Machine-learning estimates, not calculations

{"formula": "film of cubic SmRh (100) on cubic PtAl (111)", "xc": "surrogate r2SCAN+rVV10", "work of separation [J/m²]": 4.01}
{"formula": "film of cubic HoHg (100) on cubic MgIn2S4 (100)", "xc": "surrogate r2SCAN+rVV10", "remark": "this method failed a lab check: work of separation", "work of separation [J/m²]": 3.16}